Estimated by a model fitted to DFT

{"compound": "ordered Hf₀.₅Zr₀.₅O₂", "space_group": "Pc", "system": "carbon–nitrogen defect pair (C_{Zr}–N_{O}), atomically ordered alloy", "method": "ML-estimated hybrid DFT (HSE06)", "association energy (C_{Zr}⁰ + N_{O}⁺ -> (C_{Zr}-N_{O})⁺, energy cost of separating the pair) [eV]": 1.94}
{"compound": "MgO", "space_group": "Fm-3m", "system": "As on O's site next to interstitial Be", "method": "ML-estimated hybrid DFT (HSE06)", "association energy (As_{O}⁺ + Beᵢ²⁺ -> (As_{O}-Beᵢ)³⁺, energy cost of separating the pair) [eV]": -0.36}
{"compound": "3C-SiC", "space_group": "F4̄3m", "system": "Mgᵢ migration, neutral", "method": "ML-DFT (r2SCAN)", "migration barrier [eV]": 1.98}
{"compound": "polar orthorhombic HfO₂", "space_group": "Pca2₁", "system": "silicon–strontium defect pair (Si_{O}–Sr_{Hf})", "method": "estimated hybrid DFT (HSE06)", "remark": "shallow levels aren't counted", "E(3-/4-) - E_VBM [eV]": 3.98}
{"compound": "beta-Ga₂O₃", "system": "lithium–oxygen defect pair (Li_{Ga}–Oᵢ)", "method": "ML-hybrid DFT (HSE06)", "remark": "shallow levels aren't counted", "E(-/2-) - E_VBM [eV]": 2.6}
{"compound": "corundum Al₂O₃", "space_group": "R3̄c", "system": "V_{O}-mediated Se_{O} diffusion, neutral", "method": "surrogate DFT (r2SCAN)", "migration barrier [eV]": 4.87}
{"compound": "zinc-blende GaAs", "space_group": "F4̄3m", "system": "tin–oxygen defect pair (Sn_{Ga}–Oᵢ)", "method": "ML-predicted hybrid DFT (HSE06)", "association energy (Sn_{Ga}⁺ + Oᵢ⁰ -> (Sn_{Ga}-Oᵢ)⁺, energy cost of separating the pair) [eV]": 0}
{"compound": "zinc-blende InP", "space_group": "F4̄3m", "system": "beryllium–gallium defect pair (Be_{In}–Ga_{P})", "method": "ML-predicted hybrid DFT (HSE06)", "association energy (Fermi energy at the conduction band edge, energy cost of separating the pair) [eV]": -0.32}
{"compound": "zinc-blende ZnSe", "space_group": "F4̄3m", "system": "V_{Zn}-mediated Nb_{Zn} diffusion, -2 charge state", "method": "surrogate DFT (r2SCAN)", "migration barrier [eV]": 1.58}
{"compound": "bulk 2H-WS₂", "space_group": "P6₃/mmc", "system": "Asᵢ migration, -1 charge state", "method": "surrogate hybrid DFT (HSE06)", "migration barrier [eV]": 0.99}
{"compound": "wurtzite GaN", "space_group": "P6₃mc", "system": "indium–lanthanum defect pair (In_{Ga}–La_{Ga})", "method": "ML-hybrid DFT (HSE06)", "association energy (Fermi energy at the valence band edge, energy cost of separating the pair) [eV]": -0.01}
{"compound": "antiferrodistortive SrTiO₃", "system": "zirconium–vacancy defect pair (Zr_{Sr}–V_{Sr})", "method": "surrogate hybrid DFT (HSE06)", "association energy (Zr_{Sr}²⁺ + V_{Sr}²⁻ -> (Zr_{Sr}-V_{Sr})⁰, energy cost of separating the pair) [eV]": 0.2}
{"compound": "diamond-cubic C", "space_group": "Fd3̄m", "system": "Mnᵢ migration, +2 charge state", "method": "ML-estimated DFT (r2SCAN)", "migration barrier [eV]": 1.71}
{"compound": "α-quartz SiO₂", "space_group": "P3₂21", "system": "niobium–iron defect pair (Nb_{Si}–Feᵢ)", "method": "ML-hybrid DFT (HSE06)", "association energy (Nb_{Si}⁺ + Feᵢ⁰ -> (Nb_{Si}-Feᵢ)⁺, energy cost of separating the pair) [eV]": 0.92}
{"compound": "zinc-blende ZnS", "space_group": "F-43m", "system": "Nb on Zn's site next to interstitial Li", "method": "ML-predicted hybrid DFT (HSE06)", "association energy (Nb_{Zn}⁺ + Liᵢ⁺ -> (Nb_{Zn}-Liᵢ)²⁺, energy cost of separating the pair) [eV]": -0.32}
{"compound": "wurtzite AlN", "space_group": "P63mc", "system": "Li on Al's site next to Sn on Al's site", "method": "ML-estimated hybrid DFT (HSE06)", "association energy (neutral defects, energy cost of separating the pair) [eV]": 4.34}
{"compound": "Y2O3", "space_group": "Ia-3", "system": "N migration by the interstitial mechanism, bixbyite, charge +3", "method": "ML-hybrid DFT (HSE06)", "migration barrier [eV]": 1.41}
{"compound": "α-quartz GeO₂", "system": "potassium–sulfur defect pair (K_{Ge}–S_{O})", "method": "ML-predicted hybrid DFT (HSE06)", "association energy (Fermi energy at mid-gap, energy cost of separating the pair) [eV]": 2.92}
{"compound": "zinc-blende GaP", "system": "germanium–zinc defect pair (Ge_{Ga}–Zn_{Ga})", "method": "ML-predicted hybrid DFT (HSE06)", "association energy (Ge_{Ga}⁺ + Zn_{Ga}⁻ -> (Ge_{Ga}-Zn_{Ga})⁰, energy cost of separating the pair) [eV]": 0.36}
{"compound": "fluorite CaF₂", "system": "hafnium–silicon defect pair (Hf_{Ca}–Si_{Ca})", "method": "ML-predicted hybrid DFT (HSE06)", "remark": "shallow levels aren't counted", "E(+/0) - E_VBM [eV]": 7.5}
{"compound": "Si3N4", "space_group": "P63/m", "system": "Te migration by the interstitial mechanism, β-phase, charge 0", "method": "ML-DFT (r2SCAN)", "migration barrier [eV]": 0.23}
{"compound": "SnO2", "space_group": "P42/mnm", "system": "N migration by the interstitial mechanism, rutile, charge -1", "method": "ML-hybrid DFT (HSE06)", "migration barrier [eV]": 1.7}
{"compound": "wurtzite ZnO", "space_group": "P6₃mc", "system": "Moᵢ migration, +1 charge state", "method": "surrogate hybrid DFT (HSE06)", "migration barrier [eV]": 0.98}
{"compound": "HfSiO₄", "space_group": "I4₁/amd", "system": "molybdenum–molybdenum defect pair (Mo_{Hf}–Mo_{Hf})", "method": "ML-hybrid DFT (HSE06)", "association energy (Fermi energy at the conduction band edge, energy cost of separating the pair) [eV]": -1.67}